Surrogate-model predictions

At the ML-estimated r2SCAN+rVV10 level, a NaCl-type TbAs(100)/hexagonal Al5C3N(0001) junction (remark: this method failed a lab check: work of separation) shows an ideal work of separation (W_sep) of 0.73 J m⁻². According to ML-estimated r2SCAN+rVV10, a Cu(111) coating on Mo-terminated Mo3Si(001) (remark: this method has passed no lab check, and failed one on pairs that react) has a separation work of 3.07 J m⁻². According to ML-estimated r2SCAN+rVV10, Pm-3m ScPd3(110) on Ibam SiS2(010) (remark: this method failed a lab check: work of separation) has an ideal work of separation (W_sep) of 1.18 J m⁻². At the ML-estimated r2SCAN+rVV10 level, Fm-3m Ir(111) on Pm-3m CuAu3(111) shows an ideal work of separation (W_sep) of 3.31 J m⁻².